Machine-learning estimates, not calculations

cubic VN(100)/SnSe(010) (Cmcm) by ML-estimated r2SCAN+rVV10 (remark: this method failed a lab check: work of separation) → work of separation 0.99 J m⁻²
CuAu-I-type MnPt(110)/hexagonal MoN(10-11) by ML-estimated r2SCAN+rVV10 → work of separation 3.08 J m⁻²
P4/mmm FePt(101) on F-43m GaP(110) by ML-estimated r2SCAN+rVV10 (remark: this method failed a lab check: work of separation) → work of separation 2.24 J m⁻²
P6/mmm TiB2(10-11) on Pm-3n Mo3Ga(110) by ML-estimated r2SCAN+rVV10 → work of separation 4.56 J m⁻²